Rough figures, taken from calculations and perturbed at random.

Note on a pair made of a Ba dopant on a Hf site and an Y dopant on a Hf site in monoclinic HfO<sub>2</sub>: lowest total energy found for defects 4.54 Å apart minus that of the nearest pair in the -3 charge state with approximate r2SCAN is 0.04 eV.
The approximate HSE06 data give the pairing energy for Fermi level at the valence band maximum (energy released on pairing) for a pair made of a F dopant on an O site and a La dopant on a Zr site in zircon (O<sub>4</sub>SiZr) as about 0.21 eV.
With the approximate PBE0 functional, the pairing energy for As<sub>Ge</sub><sup>-</sup> + As<sub>Ge</sub><sup>+</sup> ⇌ (As<sub>Ge</sub>–As<sub>Ge</sub>)<sup>0</sup> (energy released on pairing) for a pair made of an As dopant on a Ge site and an As dopant on a Ge site in tetragonal GeO<sub>2</sub> works out to about 0.76 eV.
Result for a bilayer with PtTeSe on top of PtSe<sub>2</sub> (remark: this method failed a lab check: barrier for holes), approximate r2SCAN+rVV10 with HSE06 band edges level, valence band discontinuity ΔE<sub>v</sub> (positive if higher in PtSe<sub>2</sub>): 0.3 eV.
Checked the approximate HSE06 site energy inside Si<sub>0.75</sub>Ge<sub>0.25</sub> with respect to that inside Si for antimony occupying Ge or Si lattice sites at the interface of Si<sub>0.75</sub>Ge<sub>0.25</sub> on (001)-oriented silicon (areal density 1.69 × 10¹⁴ cm⁻²) (remark: the alloy is an ordered stand-in) and got about 0.1 eV.
